| Crystal | Space group | System | Theory | Remark | Result |
|---|---|---|---|---|---|
| La8Ga2Ti2O19 | #6 | titanium-site vacancy, in the growth that favours it most | ML-r²SCAN with HSE06 band edges | further charges may be stable | formation energy ΔE_f with the Fermi level at the center of the bandgap 2.2 eV |
| ZnCa2I6 | Fdd2 | Te on I's site | an ML model of the study of a defect (r²SCAN+rVV10, against HSE06's band edges, with one trapped carrier's self-interaction removed) | further charges may be stable | defect formation energy E_f (E_F at midgap, most favorable chemical potentials) 0.9 eV |
| KLuMg6S8 | Fm-3m | Ni on Mg's site, in the growth that favours it most | ML-r²SCAN+rVV10 with HSE06 band edges | further charges may be stable | formation energy ΔE_f with the Fermi level at the center of the bandgap 0.6 eV |
| MgSr3Se4 | #121 | strontium-site vacancy, in the growth that favours it most | ML-r²SCAN with HSE06 band edges | further charges may be stable | formation energy ΔE_f with the Fermi level at the center of the bandgap 1.3 eV |